Estimated by a model fitted to DFT

| formula | symmetry | case | functional | remark | result |
|---|---|---|---|---|---|
| CdTe | - | B at the Cd position next to F at the Te position | ML-HSE06 hybrid DFT | shallow levels aren't counted | E(0/+2) - E_VBM 1.11 eV |
| ZnO | - | vacant Zn site next to interstitial Cu | surrogate HSE06 hybrid DFT | shallow levels aren't counted | E(0/+1) - E_VBM 0.69 eV |
| theta-Al2O3 | C2/m | Cl on O's site next to P on O's site | estimated HSE06 hybrid DFT | shallow levels aren't counted | E(0/+1) - E_VBM 2.62 eV |
| AlN | - | W at the Al position next to a vacant Al site | estimated HSE06 hybrid DFT | shallow levels aren't counted | E(+2/+3) - E_VBM 0.16 eV |
| wurtzite BeO | P63mc | Cl at the O position next to interstitial C | ML-HSE06 hybrid DFT | shallow levels aren't counted | E(+2/+3) - E_VBM 2.62 eV |
| monoclinic ZrO2 | P21/c | Ba on Zr's site next to Na on Zr's site | ML-estimated HSE06 hybrid DFT | shallow levels aren't counted | E(-1/0) - E_VBM 0.84 eV |
| wurtzite GaN | P63mc | Li on Ga's site next to interstitial Mn | ML-estimated HSE06 hybrid DFT | shallow levels aren't counted | E(0/+1) - E_VBM 1.58 eV |
| 4H-SiC | - | vacant C site next to interstitial Cl | ML-predicted HSE06 hybrid DFT | shallow levels aren't counted | E(+2/+3) - E_VBM 0.55 eV |
| monoclinic HfO2 | P21/c | Sn at the Hf position next to interstitial Co | ML-estimated HSE06 hybrid DFT | shallow levels aren't counted | E(-2/-1) - E_VBM 4.57 eV |
| ordered Hf0.5Zr0.5O2 | Pc | F at the O position next to Zn at the Zr position, modeled as an ordered alloy | surrogate HSE06 hybrid DFT | shallow levels aren't counted | E(0/+1) - E_VBM 0.95 eV |
| β-Si3N4 | P63/m | Ba on Si's site next to C on N's site | estimated HSE06 hybrid DFT | shallow levels aren't counted | E(+1/+2) - E_VBM 0.71 eV |
| rutile (TiO2) | - | C at the Ti position next to interstitial H | estimated HSE06 hybrid DFT | shallow levels aren't counted | E(0/+1) - E_VBM 2.86 eV |
| Si | - | interstitial Cl next to interstitial Li | estimated HSE06 hybrid DFT | shallow levels aren't counted | E(+1/+2) - E_VBM 0.67 eV |
| InGaZnO4 | P2/m | Li at the In position next to Mn at the Zn position, modeled as an ordered alloy | estimated HSE06 hybrid DFT | shallow levels aren't counted | E(0/+1) - E_VBM 0.68 eV |
| MgO | - | In at the Mg position next to interstitial N | ML-HSE06 hybrid DFT | shallow levels aren't counted | E(+2/+3) - E_VBM 0.59 eV |
| tetragonal GeO2 | - | Lu at the Ge position next to interstitial Mn | ML-HSE06 hybrid DFT | shallow levels aren't counted | E(-1/0) - E_VBM 3.59 eV |
| rhombohedral perovskite LaAlO3 | - | Ca at the La position next to S at the O position | ML-predicted HSE06 hybrid DFT | shallow levels aren't counted | E(+1/+3) - E_VBM 1.33 eV |
| hexagonal La2O3 | P-3m1 | Cl on O's site next to Mo on La's site | estimated HSE06 hybrid DFT | shallow levels aren't counted | E(-3/-2) - E_VBM 5 eV |
| zinc-blende ZnS | F-43m | F at the S position next to Ni at the Zn position | ML-estimated HSE06 hybrid DFT | shallow levels aren't counted | E(-1/0) - E_VBM 2.55 eV |
| α-quartz SiO2 | P3221 | As at the Si position next to Y at the Si position | estimated HSE06 hybrid DFT | shallow levels aren't counted | E(+1/+2) - E_VBM 0.18 eV |
| diamond (C) | - | C vacancy next to interstitial N | ML-estimated HSE06 hybrid DFT | shallow levels aren't counted | E(-1/0) - E_VBM 2.64 eV |
| h-BN | - | Hf at the B position next to Hf at the B position | ML-HSE06 hybrid DFT | shallow levels aren't counted | E(-1/0) - E_VBM 4.71 eV |
| beta-Ga2O3 | C2/m | As at the Ga position next to Hf at the Ga position | estimated HSE06 hybrid DFT | shallow levels aren't counted | E(+1/+3) - E_VBM 2.49 eV |
| zinc-blende GaAs | F-43m | Mg on Ga's site next to interstitial Cr | ML-predicted HSE06 hybrid DFT | shallow levels aren't counted | E(-1/0) - E_VBM 1.35 eV |
| Si2N2O | Cmc21 | W on Si's site next to interstitial C | estimated HSE06 hybrid DFT | shallow levels aren't counted | E(0/+1) - E_VBM 2.53 eV |
| Ge | - | Te at a substitutional site next to interstitial Li | estimated HSE06 hybrid DFT | shallow levels aren't counted | E(+1/+3) - E_VBM 0.44 eV |
| zircon-type HfSiO4 | - | As at the O position next to Ti at the Hf position | ML-estimated HSE06 hybrid DFT | shallow levels aren't counted | E(+1/+2) - E_VBM 1.9 eV |
| 2H-MoS2 | - | Na at the Mo position next to interstitial O | surrogate HSE06 hybrid DFT | shallow levels aren't counted | E(-1/0) - E_VBM 0.18 eV |